# Values estimated by a neural network for known or invented materials

ML-BEEF-vdW, on RPBE's structures gives the (010) surface of TaNi5PoSe (Cmcm) an E_ads of CH3 (BEEF-vdW) of 1.16 eV.
ML-r2SCAN+rVV10 gives MoSi2 (001) on a NiCl2 (0001) substrate (remark: this method failed a lab check) a work of interfacial separation of 0.34 J/m2.
ML-r2SCAN+U gives Mn3Nb3P3Se10O5 (P-1) a rigidity modulus of 15.2 GPa.
ML-HSE06 hybrid DFT predicts that a (21-31)-oriented NaSc(CO3)2 surface (R-3) (from the bulk band edges) has an ionization energy of 8.14 eV.